These calculated values have been blurred a little, so none is exact.

Approximate DFT-r2SCAN | diffusion of interstitial beryllium in garnet Al₅O₁₂Y₃ (q = +2) | E_mig for 3D diffusion | 1.08 eV
The table lists the approximate DFT-r2SCAN E(+1/-1) - E_VBM for the gallium-zirconium pair (Ga_Al–Zr_Al) in sapphire (Al₂O₃) as about 4.85 eV.
The value we adopt for the approximate DFT-HSE06 conduction-band offset (AlAs minus GaAs) of the AlAs/GaAs(001) heterojunction is 0.32 eV.
The entry for interstitial chlorine at the interface of germanium grown on (111)-oriented silicon (1.95×10¹⁴ cm⁻²) (remark: another sort of site lies lower) records the approximate DFT-r2SCAN segregation energy from bulk Si as -0.25 eV.
The approximate DFT-HSE06 value of the binding energy of the complex for Y_La⁰ + v_La⁻³ -> (Y_La-v_La)⁻³ (> 0 is attractive) for the yttrium-vacancy pair (Y_La–v_La) in A-type La₂O₃ is 0.44 eV.
For CdCl2 on SnS (remark: this method failed a lab check: barrier for holes), we find the approximate r2SCAN+rVV10 with HSE06 band edges valence-band offset (bottom layer minus the top layer) to be 3.32 eV.
For the carbon-yttrium pair (C_O–Y_Hf) in ordered Hf₀.₅Zr₀.₅O₂ (Pc, long-range-ordered alloy), the metastable E_CBM - E(0/-1) expected from approximate DFT-HSE06 is 2.18 eV.
If approximate DFT-r2SCAN is used for the Ge-for-Ga or Ge-for-In substitution at the heterointerface of In₀.₂₅Ga₀.₇₅As on (001)-oriented GaAs (0.78×10¹⁴ cm⁻²), the resulting interface segregation energy with respect to a bulk-like site in In₀.₂₅Ga₀.₇₅As is 0.1 eV.
For diffusion of interstitial chromium in polar orthorhombic HfO₂ (q = 0, unpaired electrons: 2) (remark: If the spin changes on the way, to 4 unpaired electrons, the barrier in r2SCAN could be as low as 1.75 eV; If the spin changes on the way, to 4 unpaired electrons, the barrier in HSE06 could be as low as 1.60 eV), the migration barrier along [0 0 1] expected from approximate DFT-HSE06 is 2.6 eV.
Property: E_CBM - E(+2/+1); system: N on O's site next to N on O's site in cubic Sc2O3 (Ia-3); approximate DFT-HSE06 value: about 2.55 eV.
This section concerns the chlorine-silicon pair (Cl_O–Si_Al) in α-Al₂O₃ (R-3c), whose metastable E_CBM - E(+1/0) in approximate DFT-HSE06 is 2.34 eV.
The table lists the approximate DFT-r2SCAN interface segregation energy with respect to a bulk-like site in GaAs for the S-for-As or S-for-P substitution at the heterointerface of In₀.₅Ga₀.₅P on (001)-oriented GaAs (1.56×10¹⁴ cm⁻²) as -0.3 eV.
For Au with Tl in solid solution (450 K), we find the approximate DFT-r2SCAN most negative segregation energy to be about -0.48 eV.
Approximate r2SCAN (VASP, unrelaxed, k points: 4) puts the change in n-type Schottky barrier height for the Si/amorphous Ti₀.₅₀Si₀.₅₀ interface (sample 26) with B in place of Si at site 2 of layer 2 (neighboring atoms: 1 Ti and 4 Si) at 0.19 eV.
The approximate r2SCAN+rVV10 with HSE06 band edges functional places the conduction-band offset (film minus the substrate) for P43212 Y2Ge2O7(001) on Fm-3m CdO(100) at 3.4 eV.
